Ti₂Ni₅Pd in Pbam; ML-r2SCAN; plasma frequency 2.2 eV
Y₇Si₂Se₂ in Imm2; ML-r2SCAN; plasma frequency 1.6 eV
Y₄Th₂In₃Cu₃ in P3; ML-r2SCAN; plasma frequency 2.0 eV
Ta₅Cu in C2/m; ML-r2SCAN; plasma frequency 4.8 eV
Zr12AlSn3 in P4/mmm; ML-r2SCAN; plasma frequency 3.2 eV
La₁₀Mn₂In₂FeIr₆ in R3̄m; ML-r2SCAN; plasma frequency 2.2 eV
Zr₂Mn₂Al₆In₃Ga₃ in P4̄m2; ML-r2SCAN; plasma frequency 2.8 eV
Pd₁₂PtAg₃ in P4/mmm; ML-r2SCAN; plasma frequency 5.0 eV
Mg₂Ir₂Sn in C2/c; ML-r2SCAN; plasma frequency 1.9 eV
Rb₆C₃₂Te₉ in Pmm2; ML-r2SCAN, from the Fermi surface; mean plasma frequency 3.0 eV
TiNi₁₄Si in C2/m; ML-r2SCAN; plasma frequency 3.3 eV
Ni2CuRuO6 in C2/m; ML-r2SCAN+U; plasma frequency 1.3 eV
Fe₆AlZr in P4/mmm; ML-r2SCAN; plasma frequency 3.9 eV
HfC₃ in P3̄; ML-r2SCAN; plasma energy in r2SCAN 4.8 eV
Pd₄Zn₅ in Immm; ML-r2SCAN; plasma frequency 6.4 eV
La₂Fe₄CuNi₃ in P4̄m2; ML-r2SCAN; plasma frequency 2.8 eV